Machine-learning estimates, not calculations

{"formula": "P3121 IrGe4(10-10) on Pmn21 Cu2MgSiSe4(010)", "xc": "estimated r²SCAN+rVV10", "remark": "this method failed a lab check: work of separation", "interfacial work of separation [J/m2]": 0.87}